Cs7KZn8P8O32 [P-1, no. 2] / ML-r²SCAN shifted to the HSE06 gap / direct absorption coefficient at 589 nm: 0.0 per μm
In2Al4AsP5 [Cm] / ML-r²SCAN+rVV10 shifted to the HSE06 gap / direct absorption coefficient at 589 nm: 0.0 per μm
monoclinic cesium lanthanum cerium sulfide Cs<sub>3</sub>LaCe<sub>2</sub>S<sub>6</sub> [C2/m, No. 12] / ML-r²SCAN+rVV10 shifted to the HSE06 gap / direct absorption coefficient at 589 nm: 0.0 per μm
monoclinic rubidium barium silver sulfide RbBaAgS<sub>4</sub> [P2<sub>1</sub>/m, No. 11] / ML-r²SCAN+rVV10 shifted to the HSE06 gap / direct absorption coefficient at 589 nm: 0.0 per μm
C30H22Br8Ga2Cl4O12 [P-1] / ML-r²SCAN+rVV10 shifted to the HSE06 gap / direct absorption coefficient at 589 nm: 0.0 per μm
trigonal barium silver gallium selenide Ba<sub>7</sub>AgGa<sub>5</sub>Se<sub>15</sub> [P31c, No. 159] / ML-r²SCAN+rVV10 shifted to the HSE06 gap / direct absorption coefficient at 589 nm: 0.0 per μm
trigonal RaHg(CN)<sub>2</sub>I [P3, No. 143] / ML-r²SCAN+rVV10 shifted to the HSE06 gap / direct absorption coefficient at 589 nm: 0.0 per μm
hexagonal Pt<sub>5</sub>(PO<sub>4</sub>)<sub>3</sub>I [P6<sub>3</sub>/m, No. 176] / ML-r²SCAN shifted to the HSE06 gap / direct absorption coefficient at 589 nm: 0.0 per μm
monoclinic Al<sub>2</sub>Se<sub>2</sub>IBr [Cm, No. 8] / ML-r²SCAN+rVV10 shifted to the HSE06 gap / direct absorption coefficient at 589 nm: 0.0 per μm
LaTaN3 [P21/c] / ML-r²SCAN shifted to the HSE06 gap / direct absorption coefficient at 589 nm: 3.6 per μm
MgGaBO4 [Cmcm] / ML-r²SCAN shifted to the HSE06 gap / direct absorption coefficient at 589 nm: 0.0 per μm
monoclinic Hg<sub>3</sub>Te<sub>2</sub>IH [C2/m, No. 12] / ML-r²SCAN+rVV10 shifted to the HSE06 gap / direct absorption coefficient at 589 nm: 3.0 per μm